IrSi$_4$P$_4$ (No. 1) was studied in ML-HSE06 hybrid DFT, where its estimated band-gap energy equals 0.0 eV.
Within ML-HSE06 hybrid DFT, Va$_\text{In}$ in In$_2$NP (No. 115) (remark: further charges may be stable) is found to have a trap level E$_t$ − E$_v$ (+1/0) of 0.7 eV.
AlMo$_3$O$_8$ (No. 193) was studied in ML-r²SCAN+U, where its electron effective mass m* equals 5 m₀.
Sb$_\text{Sn}$ in Cu$_2$CdSnSSe$_3$ (No. 8) was studied in ML-HSE06 hybrid DFT (remark: further charges may be stable), where its acceptor ionization energy (0/−1) equals 0.9 eV.
Within ML-r2SCAN meta-GGA, K2BiWO4(PO4) (Ibca) is found to have a hole eff. mass of 2.6 m₀.
Within ML-r2SCAN meta-GGA, Zr$_3$Fe$_2$Ni$_2$Mo(01$\bar{1}$8) (No. 166) is found to have a γ$_{surf}$ of 2.2 J m⁻².
F$_\text{Te}$ in Tl$_2$TeO$_3$ (No. 50) was studied in ML-DD-RSH-CAM (remark: further charges may be stable), where its acceptor ionization energy (0/−1) equals 1.6 eV.
Within ML-r2SCAN meta-GGA, Sc$_5$AgSe$_2$O$_6$ (No. 194) (temperature: 300) is found to have a κ$_L$ (avg., isotopically pure, 300 K, r2SCAN-BTE) of 5 W/(m K).
Zr$_4$VW$_5$ (No. 123) was studied in ML-r2SCAN meta-GGA, where its estimated band-gap energy equals 0.0 eV.
an Au$_5$Sn/BAs (001) Schottky contact was studied in ML-r2SCAN meta-GGA, where its γ$_{int}$ equals 0.3 J m⁻².
GaAs0.25Sb0.75/AlAs0.625P0.375 on Al0.1875Ga0.8125P(001) was studied in ML-HSE06 + spin-orbit coupling (remark: this method failed a lab check), where its valence band lineup (GaAs$_{0.25}$Sb$_{0.75}$ measured from AlAs$_{0.625}$P$_{0.375}$) equals 1.8 eV.
Within ML-r2SCAN meta-GGA, AgZnIr$_2$F$_{11}$(100) (No. 12) (from the bulk band edges) is found to have an E$_{vac}$ − E$_{VBM}$ of 7.1 eV.